Estimated by a model fitted to DFT

ML-estimated HSE06 gives the F_P-I_P pair in zinc-blende InP (F-43m) a neutral-state association energy of 0.77 eV. ML-estimated HSE06 predicts that a nearest-neighbor pair of an extra, interstitial oxygen atom and a lithium interstitial in 4H-SiC (P63mc) (remark: shallow levels aren't counted) has a +1/-1 transition level relative to the CBM (downward) of 1 eV. ML-estimated HSE06 gives Te on O's site next to interstitial N in monoclinic HfO2 a complex binding energy for total charge -1 of 0.54 eV. ML-predicted HSE06 gives interstitial Y diffusion in Ge (Fd-3m) (diamond-cubic, charge +3) a diffusion barrier of 1.41 eV. estimated r2SCAN gives the -3 state of As on Zr moving with a neighbouring V_Zr in tetragonal ZrO2 a migration barrier of 3.21 eV. surrogate HSE06 gives substitutional Be on the Al site next to an extra Be atom between lattice sites in α-Al2O3 (remark: shallow levels aren't counted) a +3/+1 charge-state transition energy above the VBM of 0.06 eV. estimated HSE06 predicts that K on Si's site next to Zn on Si's site in α-quartz SiO2 has a binding energy at E_F = mid-gap of -0.68 eV. ML-predicted HSE06 predicts that a nearest-neighbor pair of Zn at a Si site and Al replacing a Si atom in silicon (remark: shallow levels aren't counted) has an energy of the 0/-1 transition above the valence band top of 0.28 eV. ML-estimated HSE06 gives Ti atom at an interstitial site carrying total charge +4 in AlN (P63mc) (wurtzite) an energy barrier for diffusion (excluding formation) of 2.14 eV. surrogate HSE06 predicts that In on Ga's site next to interstitial Ni in monoclinic Ga2O3 has a binding energy for In_Ga(0) + Ni_i(+1) → In_Ga–Ni_i(+1) of 0 eV. surrogate HSE06 predicts that Cu at a Hf site paired with a Hf interstitial in HfZrO4 (Pc) (an ordered alloy) (remark: shallow levels aren't counted) has a transition level above valence band (+3/+2) of 0.97 eV. ML-estimated HSE06 predicts that the nearest-neighbour pair of the Al-on-Ga substitution and the Zn-on-Ga substitution in zinc-blende GaAs has a complex binding energy for total charge -1 of 0 eV. ML-estimated HSE06 gives a complex of Mo in place of one In atom and an extra, interstitial Cl atom in bixbyite In2O3 a binding energy with pair and constituents neutral of 0.12 eV. ML-estimated HSE06 gives an empty Si lattice site with Na at a site normally held by Si as its nearest neighbour in Si2N2O (Cmc21) (remark: shallow levels aren't counted) a transition level below conduction band (-2/-3) of 2.89 eV. surrogate r2SCAN predicts that interstitial Sn with charge 0 in CaF2 (Fm-3m) (fluorite-type) has a rate-limiting migration barrier of 0.81 eV. ML-predicted HSE06 gives S on N's site next to a vacancy of Ga in wurtzite GaN (P63mc) (remark: shallow levels aren't counted) a transition level above valence band (+1/0) of 1.01 eV.